ML-HSE06 with spin–orbit coupling predicts that the AlGaP (Al fraction 0.875)/GaP heterojunction, strained to Hg0.3125Mg0.6875S (110) (remark: this method failed a lab check) has a conduction band lineup (second layer measured from the first layer) of 0.19 eV.